Approximate values from a learned model for possibly hypothetical materials

We ran ML-r2SCAN on K₂BaHfW₂O₉(01-12) in P3m1 and found that its surface energy is 1.21 J m-2.